Surrogate-model predictions

We ran ML-predicted r²SCAN+rVV10 on P6/mmm LaCu2(0001) on I4/m Nb5Te4(100) and found that its work of separation is 1.1 J/m².
We ran ML-predicted r²SCAN+rVV10 on monoclinic TaSb2(001) on tetragonal LuVO4(110) (remark: this method failed a lab check: work of separation) and found that its work of separation is 1.6 J/m².
When tetragonal NbP(001) on trigonal Sc2C(0001) is calculated with ML-predicted r²SCAN+rVV10, the work of separation is 2.9 J/m².
We ran ML-predicted r²SCAN+rVV10 on cubic LaTe(100) on rhombohedral Ni3S2(10-11) and found that its work of separation is 1.6 J/m².